Predictions of a model fitted to DFT for possibly hypothetical materials

Task: estimate the ML-r2SCAN+U result for Co3Cr4(AsO4)6 [P-1].
Answer: ΔE to next CB (same spin) 0.1 eV